{"formula": "HfTaAlCo₃", "sg": "P4mm, #99", "xc": "ML-r2SCAN", "formation enthalpy [eV atom⁻¹]": -0.39}
{"formula": "Zr₃NbHg₂Th₃", "sg": "R-3m, #166", "xc": "ML-r2SCAN", "formation enthalpy [eV atom⁻¹]": -0.10}
{"formula": "Li₃Nb₃GaSe₈", "sg": "P2₁/m, #11", "xc": "ML-r2SCAN", "formation enthalpy [eV atom⁻¹]": -1.09}
{"formula": "Ba₅TaTi₁₂Fe₅Mo", "sg": "P1, #1", "xc": "ML-r2SCAN", "formation enthalpy [eV atom⁻¹]": 0.14}